Rough figures, taken from calculations and perturbed at random.

The approximate DFT (r2SCAN) number for the upper bound on the migration barrier (in all three dimensions) of Fe migration by the interstitial mechanism in ZrO2 (P21/c, monoclinic, charge +3, unpaired electrons: 3) (remark: If the spin changes on the way, to 5 unpaired electrons, the barrier in r2SCAN could be as low as 2.87 eV; If the spin changes on the way, to 5 unpaired electrons, the barrier in HSE06 could be as low as 2.59 eV) is about 4.07 eV.
Method: approximate hybrid DFT (HSE06); property: binding energy (positive if they attract) (between neutral defects); structure: the Al-N pair (Al_Si–N_O) in tetragonal zirconium orthosilicate (I4₁/amd); value: about 1.06 eV.
The approximate hybrid DFT (HSE06) result for the binding energy (positive if they attract) (between neutral defects) of As on C's site next to Si on C's site in C (Fd-3m) is about -1.41 eV.
Question: For the CoSi(110)/CaAg(111) interface, what is the work of separation in approximate r²SCAN+rVV10? Answer: 2.17 J/m².
Modelling Asᵢ diffusion in zinc-blende cadmium telluride (singly negative) with approximate DFT (r2SCAN), one finds that the migration barrier (in all three dimensions) is 0.27 eV.
